Estimated by a model fitted to DFT

estimated r2SCAN+rVV10 run on Fm-3m Al(110) on P21 Te2O5(10-1) (remark: this method failed a lab check: work of separation) finished: W_sep = 2.99 J/m²
estimated r2SCAN+rVV10 run on C2/c BiVO4(010) on Fd-3m C(110) finished: W_sep = 2 J/m²
estimated r2SCAN+rVV10 run on PdCoO2(01-12)/CsF(100) interface (remark: this method failed a lab check: work of separation) finished: W_sep = 0.53 J/m²
estimated r2SCAN+rVV10 run on ScAl3(110)/YPd3(111) interface finished: W_sep = 2.91 J/m²
estimated r2SCAN+rVV10 run on Ti2O(0001)/HoHg(111) interface finished: W_sep = 3.13 J/m²
estimated r2SCAN+rVV10 run on Al(001)/C-ended antiperovskite-structured Ti3AlC(111) (remark: this method has passed no lab check, and failed one on pairs that react) finished: W_sep = 3.31 J/m²
estimated r2SCAN+rVV10 run on Pt3Si(10-1)/LaBi(100) interface finished: W_sep = 2.1 J/m²
estimated r2SCAN+rVV10 run on Ti5Si4(001)/BaMg2Bi2(10-11) interface (remark: this method failed a lab check: work of separation) finished: W_sep = 1.32 J/m²
estimated r2SCAN+rVV10 run on Ta(110)/TaN(11−20) (ε-TaN type) (remark: this method has passed no lab check, and failed one on pairs that react) finished: W_sep = 4.21 J/m²
estimated r2SCAN+rVV10 run on TaIr3(110)/CoAl(100) interface finished: W_sep = 6.45 J/m²
estimated r2SCAN+rVV10 run on Cu2CdSnTe4(101)/Bi2MgO6(110) interface finished: W_sep = 1.73 J/m²
estimated r2SCAN+rVV10 run on TiAl(101) on NaTaO3(001) (orthorhombic perovskite structure) (remark: this method failed a lab check: a work of adhesion's change between two substrates) finished: W_sep = 1.83 J/m²
estimated r2SCAN+rVV10 run on Pt2Ge3(100)/Nb(110) interface finished: W_sep = 3.73 J/m²
estimated r2SCAN+rVV10 run on CdCl2(0001)/hexagonal ZnS(0001)A interface finished: W_sep = 0.16 J/m²
estimated r2SCAN+rVV10 run on CoSi2(111)/CoF2(100) interface (remark: this method failed a lab check: work of separation) finished: W_sep = 0.74 J/m²
estimated r2SCAN+rVV10 run on Pb(111)/δ-MoN-structured MoN(10−11) (remark: this method has passed no lab check, and failed one on pairs that react) finished: W_sep = 1.65 J/m²
estimated r2SCAN+rVV10 run on CoSi2(110)/ZnO2H2(001) interface (remark: this method failed a lab check: work of separation) finished: W_sep = 1.26 J/m²
estimated r2SCAN+rVV10 run on trigonal La2O3(01-11)/Na2PtO2(011) interface finished: W_sep = 0.57 J/m²
estimated r2SCAN+rVV10 run on Sr(10-10)/AgInSe2(101) interface (remark: this method failed a lab check: work of separation) finished: W_sep = 1.86 J/m²
estimated r2SCAN+rVV10 run on Gd2BiO2(001)/Ti2GaN(0001) interface finished: W_sep = 3.18 J/m²
estimated r2SCAN+rVV10 run on TaN(10-11) (P-62m)/Nb(100) interface finished: W_sep = 3.74 J/m²
estimated r2SCAN+rVV10 run on V5Si3(100)/TaNi2(001) interface finished: W_sep = 4.6 J/m²
estimated r2SCAN+rVV10 run on Im-3m Li(110) on Fm-3m LiCl(100) (remark: this method failed a lab check: work of separation) finished: W_sep = 0.29 J/m²
estimated r2SCAN+rVV10 run on Im-3m Ir3Ge7(100) on F-43m CdS(100) (remark: this method failed a lab check: work of separation) finished: W_sep = 1.45 J/m²
estimated r2SCAN+rVV10 run on R32 Ni3S2(10-11) on P63/mmc NbSe2(0001) finished: W_sep = 0.63 J/m²
estimated r2SCAN+rVV10 run on cubic CdS(100)/Ba2BiSbO6(01-12) interface finished: W_sep = 1.01 J/m²
estimated r2SCAN+rVV10 run on P4132 Mo3Al2C(100) on P213 PdGa(100) finished: W_sep = 3.17 J/m²
estimated r2SCAN+rVV10 run on Te2SO7(010)/ThOTe(001) interface finished: W_sep = 0.2 J/m²
estimated r2SCAN+rVV10 run on ZrN(100)/Bi2Ir2O7(100) interface finished: W_sep = 2.81 J/m²
estimated r2SCAN+rVV10 run on Re(0001)/Sb2TeSe2(0001) interface (remark: this method failed a lab check: work of separation) finished: W_sep = 1.47 J/m²
estimated r2SCAN+rVV10 run on Si3Ge(110) [diamond structure (100)]/Bi2TeO6(010) interface finished: W_sep = 3.53 J/m²
estimated r2SCAN+rVV10 run on PtSb(10-10)/Cu3Sn(021) interface finished: W_sep = 1.75 J/m²